According to ML-DFT-HSE06, amorphous germanium tantalum oxynitride (Ge0.93Ta0.07O1.583N0.301) (remark: a learned potential made the glass) has a predicted Eg (with band tails) of 3.69 eV.
According to ML-DFT-HSE06, amorphous silicon strontium oxynitride (Si0.58Sr0.42O1.053N0.351) (remark: a learned potential made the glass) has a predicted Eg (with band tails) of 4.15 eV.
According to ML-r²SCAN+D3, a-Si0.46Ge0.4As0.14 (remark: a learned potential made the glass) has a predicted Eg excluding tail states of 1.57 eV.
At the ML-DFT-HSE06 level, amorphous Ge33Ta32Al25Mg10 oxide (remark: a learned potential made the glass) shows a predicted Eg (with band tails) of 4.89 eV.
According to ML-r²SCAN+D3, a-Ge0.27S0.25Se0.25Si0.16Sb0.07 (remark: a learned potential made the glass) has a predicted Eg excluding tail states of 1.64 eV.
At the ML-DFT-HSE06 level, a-Se0.61Te0.21Si0.12Ge0.06 (remark: a learned potential made the glass) shows a predicted Eg excluding tail states of 2.03 eV.
According to ML-DFT-HSE06, a-Al0.53Ge0.26Y0.21O1.63 (remark: a learned potential made the glass) has a predicted Eg (with band tails) of 5.04 eV.
At the ML-DFT-HSE06 level, a-La0.57Al0.22Si0.21O1.6 (remark: a learned potential made the glass) shows a predicted Eg (with band tails) of 5.37 eV.
At the ML-DFT-HSE06 level, a-Si0.78La0.22Ox (remark: a learned potential made the glass) shows a predicted Eg (with band tails) of 5.83 eV.
According to ML-DFT-r2SCAN, amorphous silicon titanium tantalum oxynitride (Si0.87Ti0.08Ta0.05O1.21N0.544) (remark: a learned potential made the glass) has a predicted Eg (with band tails) of 2.11 eV.
At the ML-r²SCAN+D3 level, amorphous Ge39As9Te42S10 (remark: a learned potential made the glass) shows a predicted Eg excluding tail states of 1.04 eV.
At the ML-DFT-HSE06 level, amorphous Y59Si31Sc10 oxynitride with 15% N (remark: a learned potential made the glass) shows a predicted Eg (with band tails) of 4.45 eV.
At the ML-DFT-HSE06 level, amorphous As45Te44Se11 (remark: a learned potential made the glass) shows a predicted Eg excluding tail states of 1.46 eV.
At the ML-DFT-HSE06 level, a-Si0.58La0.25Sc0.17O1.79 (remark: a learned potential made the glass) shows a predicted Eg (with band tails) of 5.77 eV.
At the ML-DFT-HSE06 level, a-Si0.84Mg0.11Ti0.05Ox (remark: a learned potential made the glass) shows a predicted Eg (with band tails) of 4.73 eV.
At the ML-r²SCAN+D3 level, a-Te0.72Ge0.26Si0.02 (remark: a learned potential made the glass) shows a predicted Eg excluding tail states of 0.93 eV.
According to ML-DFT-r2SCAN, amorphous Al45Si34Mg21 oxide (remark: a learned potential made the glass) has a predicted Eg (with band tails) of 4.23 eV.
At the ML-DFT-HSE06 level, amorphous silicon aluminum oxynitride (Si0.62Al0.38O1.041N0.513) (remark: a learned potential made the glass) shows a predicted Eg (with band tails) of 4.58 eV.
According to ML-DFT-HSE06, a-Se0.44Te0.18As0.16Si0.13Ge0.09 (remark: a learned potential made the glass) has a predicted Eg excluding tail states of 2.03 eV.
At the ML-DFT-HSE06 level, amorphous silicon tantalum oxynitride (Si0.75Ta0.25O1.97N0.104) (remark: a learned potential made the glass) shows a predicted Eg (with band tails) of 4.34 eV.
According to ML-DFT-HSE06, a-Si0.76Sr0.24Ox (remark: a learned potential made the glass) has a predicted Eg (with band tails) of 5.40 eV.
At the ML-r²SCAN+D3 level, a-Se0.42Te0.39Ge0.13As0.06 (remark: a learned potential made the glass) shows a predicted Eg excluding tail states of 1.25 eV.
At the ML-DFT-HSE06 level, amorphous lanthanum silicon oxynitride (La0.54Si0.46O0.938N0.528) (remark: a learned potential made the glass) shows a predicted Eg (with band tails) of 3.98 eV.
According to ML-DFT-r2SCAN, a-Mg0.55Al0.28Si0.17O1.31 (remark: a learned potential made the glass) has a predicted Eg (with band tails) of 3.86 eV.